Predictions of a model fitted to DFT.

[ML-r²SCAN] BaCuGe (P213), (110) surface: electron work function = 2.0 eV